Within ML-r²SCAN, Al3ZnCu2Sn2 (space group No. 221) is found to have a mean imaginary part of the interband dielectric function from 800 to 2500 nm of 53.2. Within ML-r²SCAN, Hf7Zn (space group No. 225) is found to have a mean imaginary part of the interband dielectric function from 800 to 2500 nm of 52.3. Within ML-r²SCAN, Cr2NiCo2 (space group No. 12) is found to have a mean imaginary part of the interband dielectric function from 800 to 2500 nm of 55.5. Within ML-r²SCAN, BaSr2Mg11Pd9Au2 (space group No. 186) is found to have a mean imaginary part of the interband dielectric function from 800 to 2500 nm of 46.8. Within ML-r²SCAN, CaPt (space group No. 62) is found to have a mean imaginary part of the interband dielectric function from 800 to 2500 nm of 27.5. Within ML-r²SCAN, CaAgIn2 (space group Cmcm) is found to have a mean imaginary part of the interband dielectric function from 800 to 2500 nm of 32.9. Sr8Pt2Ga (space group No. 12) was studied in ML-r²SCAN, where its mean imaginary part of the interband dielectric function from 800 to 2500 nm equals 29.3. Within ML-r²SCAN, YNiCu2Zn (space group No. 44) is found to have a mean imaginary part of the interband dielectric function from 800 to 2500 nm of 40.3. Within ML-r²SCAN, MgTa3Se4 (space group P21/m) is found to have a mean imaginary part of the interband dielectric function from 800 to 2500 nm of 9.8. CoNi7Sn4Au (space group No. 154) was studied in ML-r²SCAN, where its mean imaginary part of the interband dielectric function from 800 to 2500 nm equals 45.7. Within ML-r²SCAN, In10Ga6Ni3Rh7 (space group I-43m) is found to have a mean imaginary part of the interband dielectric function from 800 to 2500 nm of 35.2. NbMg4Pt (space group No. 216) was studied in ML-r²SCAN, where its mean imaginary part of the interband dielectric function from 800 to 2500 nm equals 36.4. Lu8Zn2Ag4RuW3 (space group No. 139) was studied in ML-r²SCAN, where its mean imaginary part of the interband dielectric function from 800 to 2500 nm equals 37.9. Within ML-r²SCAN, ScTi (space group No. 129) is found to have a mean imaginary part of the interband dielectric function from 800 to 2500 nm of 36.0. CrNi4Ru (space group No. 12) was studied in ML-r²SCAN, where its mean imaginary part of the interband dielectric function from 800 to 2500 nm equals 75.5. Hf4CaNb2P (space group No. 187) was studied in ML-r²SCAN, where its mean imaginary part of the interband dielectric function from 800 to 2500 nm equals 40.4. FeCuAu (space group No. 44) was studied in ML-r²SCAN, where its mean imaginary part of the interband dielectric function from 800 to 2500 nm equals 29.8. Within ML-r²SCAN, ordered Mg2.4Zn0.6GaAu2 (space group No. 44) is found to have a mean imaginary part of the interband dielectric function from 800 to 2500 nm of 58.6. Within ML-r²SCAN, ordered Mg2.5Zn0.5Pd2 (space group No. 123) is found to have a mean imaginary part of the interband dielectric function from 800 to 2500 nm of 33.6. MgZnIn2 (space group R-3m) was studied in ML-r²SCAN, where its mean imaginary part of the interband dielectric function from 800 to 2500 nm equals 55.3. UIrAs (space group No. 216) was studied in ML-r²SCAN, where its mean imaginary part of the interband dielectric function from 800 to 2500 nm equals 18.6. Y3MgZn2AgIn2 (space group No. 38) was studied in ML-r²SCAN, where its mean imaginary part of the interband dielectric function from 800 to 2500 nm equals 35.2. Within ML-r²SCAN, YSn5 (space group No. 191) is found to have a mean imaginary part of the interband dielectric function from 800 to 2500 nm of 65.5. Within ML-r²SCAN, HfCo7Ge2 (space group No. 139) is found to have a mean imaginary part of the interband dielectric function from 800 to 2500 nm of 39.0.